Machine-learning estimates, not calculations

Crystal, Symmetry, System, Theory, Remark, (0/-) acceptor level above the valence band [eV]
zinc-blende GaSb, F-43m, Cl on Sb's site next to Mg on Ga's site, ML-predicted HSE06, shallow levels aren't counted, 0.59